crystal & method & remark & unrelaxed work of adhesion [J m-2] \\
\hline
crystalline PdAlN$_{2}$ on top of amorphous Al$_{2}$O$_{3}$, with 2 interfacial O atoms per nm² & ML-DFT (r2SCAN) & a learned potential made the glass & 2.8 \\
Y3Al on amorphous HfSiO4 with 2 O/nm² between them & ML-DFT (r2SCAN) & a learned potential made the glass & 3.0 \\
Be$_{3}$Tl on top of amorphous SiO$_{2}$ & ML-DFT (r2SCAN) & a learned potential made the glass & 0.8 \\
AlRe on amorphous HfO2 & ML-DFT (r2SCAN) & a learned potential made the glass & 2.4 \\